Machine-learning estimates, not calculations

estimated HSE gives the complex formed by an interstitial vanadium atom and an interstitial Na atom in alpha-quartz silica (#154) a pairing energy for E_F at midgap (energy released on pairing) of -0.92 eV.
ML-HSE predicts that the complex formed by O on the As site and Nb on the Ga site in zinc-blende gallium arsenide has a pairing energy for neutral defects (energy released on pairing) of 0.93 eV.
surrogate HSE gives the complex formed by an interstitial Ni atom and an interstitial Cr atom in α-quartz germanium dioxide a pairing energy for E_F at the CBM (energy released on pairing) of 0.69 eV.
surrogate HSE predicts that B on Be's site next to Sc on Be's site in wurtzite BeO (P63mc) has a pairing energy for B_{Be}′ + Sc_{Be}′ → (B_{Be}–Sc_{Be})′′ (energy released on pairing) of 2.47 eV.
estimated HSE predicts that In on Si's site next to a vacancy of Si in Si2N2O (Cmc21) has a pairing energy for E_F at the VBM (energy released on pairing) of 1.64 eV.
ML-estimated HSE predicts that the complex formed by an interstitial N atom and an interstitial Li atom in silicon-I has a pairing energy for Li_{i}• + N_{i}× → (Li_{i}–N_{i})• (energy released on pairing) of 0.68 eV.
surrogate HSE predicts that the complex formed by an interstitial Fe atom and Zr on the Hf site in ferroelectric orthorhombic hafnium oxide has a pairing energy for neutral defects (energy released on pairing) of 0.07 eV.
estimated HSE gives the complex formed by the Ga self-interstitial and F on the N site in wurtzite gallium nitride a pairing energy for F_{N}•• + Ga_{i}••• → (F_{N}–Ga_{i})••••• (energy released on pairing) of -2.47 eV.
ML-predicted HSE predicts that the complex formed by an interstitial Mn atom and Ta on the Zr site in m-zirconia has a pairing energy for Ta_{Zr}• + Mn_{i}•• → (Ta_{Zr}–Mn_{i})••• (energy released on pairing) of -0.27 eV.
ML-estimated HSE gives Ta on Al's site next to interstitial Fe in θ-Al2O3 (C2/m) a pairing energy for Ta_{Al}• + Fe_{i}× → (Ta_{Al}–Fe_{i})• (energy released on pairing) of 0.79 eV.
surrogate HSE predicts that the complex formed by Li on the Ga site and F on the As site in CuAu-I ordered InGaAs2 (alloy in an ordered configuration) has a pairing energy for neutral defects (energy released on pairing) of 3.03 eV.
ML-HSE predicts that the complex formed by an interstitial N atom and Li on the Ga site in β-gallium oxide has a pairing energy for E_F at the CBM (energy released on pairing) of -0.57 eV.
ML-HSE gives Fe on Zn's site next to P on O's site in wurtzite ZnO (P63mc) a pairing energy for neutral defects (energy released on pairing) of 1.56 eV.
ML-predicted HSE gives the complex formed by an interstitial H atom and Al on the C site in 4H-silicon carbide a pairing energy for Al_{C}′ + H_{i}• → (Al_{C}–H_{i})× (energy released on pairing) of 1.68 eV.
ML-HSE predicts that the complex formed by a substitutional In atom and a substitutional Al atom in carbon (#227) has a pairing energy for neutral defects (energy released on pairing) of 3.93 eV.
ML-predicted HSE gives Zn on In's site next to interstitial Mn in bixbyite In2O3 (Ia-3) a pairing energy for E_F at midgap (energy released on pairing) of 2.17 eV.